Estimated by a model fitted to DFT

compound; symmetry; system; theory; E_bind ((Sn_{Hf}–Ti_{Hf})[+2] formed from Sn_{Hf}[0] + Ti_{Hf}[+2], energy cost of separating the pair) [eV]
HfO2; Pca21; Sn on Hf's site next to Ti on Hf's site; estimated HSE06; 0.15